Estimated by a model fitted to DFT

Task: estimate the estimated r2SCAN+rVV10 result for P6222 NbGe2(10-10) on P-3m1 PtSe2(0001).
Answer: ideal work of separation 1.16 J/m²

Q: What does estimated r2SCAN+rVV10 give for P6₃/mmc titanium(0001) covered by Fd-3m dititanium carbide (100)?
A: The ideal work of separation is 3.76 J/m².

Task: estimate the estimated r2SCAN+rVV10 result for Fm-3m platinum(100) covered by Fm-3m rhodium(100).
Answer: ideal work of separation 5.55 J/m²

Task: estimate the estimated r2SCAN+rVV10 result for P6₃/mmc Ta₄AlC₃(0001) covered by I4/mcm titanium diantimonide (101).
Answer: ideal work of separation 3.28 J/m²